Crystal; Space group; System; Theory; Remark; Result
Mn3Al4Ni2Au7; Fm-3m; -; ML-r2SCAN; -; predicted electronic band gap 0.00 eV
tetragonal MgF2 (110) covered by rock-salt KI (100); -; -; ML-r2SCAN+rVV10; this method failed a lab check; work of separation (WoS) 0.36 J/m^2
orthorhombic BaZnOS (010)/orthorhombic ZnSiN2 (010) heterointerface; -; -; ML-r2SCAN+rVV10 with HSE06 band edges; -; band offset VBM(BaZnOS) − VBM(ZnSiN2) 0.18 eV
Ca23ZnHf4O32; Amm2; (100) facet; ML-r2SCAN; -; VBM depth below vacuum 4.42 eV
AgSnGeS4; Imma; (011) facet; ML-r2SCAN+rVV10; -; surface energy per unit area 0.36 J/m^2
cubic GaAs (111)B/orthorhombic GeS (001) heterointerface; -; -; ML-r2SCAN+rVV10 with HSE06 band edges; -; band offset VBM(GaAs) − VBM(GeS) 0.45 eV
GaAl2N3; Cm; (100) facet; ML-LDA; -; surface energy per unit area 2.35 J/m^2
SrZrO3/Sr0.5Pb0.5ZrO3 on PbZrO3(001); -; -; an ML model of a dielectric-dependent hybrid + SOC; this method failed a lab check; band offset VBM(SrZrO3) − VBM(Sr0.5Pb0.5ZrO3) -1.25 eV
amorphous Si74Y18Cu8 oxide; -; -; ML-r2SCAN+rVV10; a learned potential made the glass; Young's modulus of elasticity 72 GPa
KAgZn2As2Se6; I222; (001) facet; ML-r2SCAN; -; surface energy per unit area 0.28 J/m^2
Li2SnTeSe2; Imm2; (010) facet, from the bulk band edges; ML-HSE06; -; VBM depth below vacuum 5.90 eV
Cs3YSe3; P2_1/m; -; ML-r2SCAN+rVV10; -; formation energy from the elements -1.69 eV atom⁻¹
Sc6GeTe5; C2/m; (010) facet; ML-r2SCAN; -; surface energy per unit area 0.63 J/m^2
PbSnO3/CaSnO3 interface grown on BaHf0.75Ge0.25O3(001); -; -; an ML model of a dielectric-dependent hybrid + SOC; this method failed a lab check; band offset VBM(PbSnO3) − VBM(CaSnO3) 1.12 eV
AlScO3 on 3C-SiC; -; -; ML-r2SCAN with hybrid band edges; "a learned potential made the glass; this method failed a lab check"; ΔEc (AlScO3 minus 3C-SiC) 2.71 eV
Na7Ca2Pd; Cmcm; -; ML-r2SCAN, quasi-harmonic to first order; -; average linear CTE at room temperature (r2SCAN) 32.0 ppm/°C
TaNi2 contact on 4H-SiC (0001); -; -; ML-r2SCAN; -; interface energy per unit area 1.62 J/m^2
Sr3Al2F12; Pnnm; F vacancy; ML-HSE06; further charges may be stable; trap level Et − Ev (1+/0) 7.51 eV
amorphous Hf0.73Nb0.14Sc0.09Zr0.04O2.02; -; -; ML-r2SCAN+rVV10; a learned potential made the glass; formation energy relative to the pure elements -3.60 eV atom⁻¹
KRh2C2; I4/mmm; -; ML-r2SCAN; -; shear modulus 35.2 GPa
In0.0625Al0.9375As/Al0.5625Ga0.4375As on GaAs(110); -; -; ML-HSE06 + SOC; this method failed a lab check; band offset VBM(In0.0625Al0.9375As) − VBM(Al0.5625Ga0.4375As) -0.17 eV
Ca2CuO2Cl2; I4/mmm; Ca_Cl–Cl_Ca double antisite, charge: 0; ML-r2SCAN; -; energy cost of swapping two nearby atoms 5.28 eV
NiSc/Al2O3, with 2 interfacial O atoms per nm²; -; -; ML-r2SCAN; a learned potential made the glass; unrelaxed work of separation 3.35 J/m^2
1L-PdS2/Sb (0001); -; -; ML-r2SCAN+rVV10; -; unrelaxed work of separation W_sep 0.30 J/m^2
K2CdSiO4; Pca21; -; ML-r2SCAN; -; shear modulus 22.6 GPa
TiC6Cu2; C2/m; -; ML-r2SCAN; -; predicted electronic band gap 0.00 eV
Mg2Si; Fm-3m; zinc atom occupying a magnesium lattice site, at the chemical potential limit most favorable to the defect; ML-r2SCAN with HSE06 band edges; further charges may be stable; midgap formation energy 0.36 eV
iodine in nickel at 600 K; -; -; ML-r2SCAN; -; ΔG_seg at grain boundaries -1.33 eV
Ba0.5Sr0.5Sn0.5Ti0.5O3/PbZr0.5Sn0.5O3 interface grown on NdGaO3(001); -; -; an ML model of a dielectric-dependent hybrid + SOC; this method failed a lab check; band offset CBM(PbZr0.5Sn0.5O3) − CBM(Ba0.5Sr0.5Sn0.5Ti0.5O3) -1.02 eV
AlGa7N8; Cm; N on Ga's site; ML-r2SCAN with HSE06 band edges; further charges may be stable; trap level Et − Ev (1+/0) 1.91 eV
CuCrZrS4; P2/m; for T = 300 K; ML-r2SCAN; -; isotopically pure lattice thermal conductivity 3.17 W/(m K)
Th2Se3; Pnma; (301) surface; ML-r2SCAN; -; E_vac − EF 3.57 eV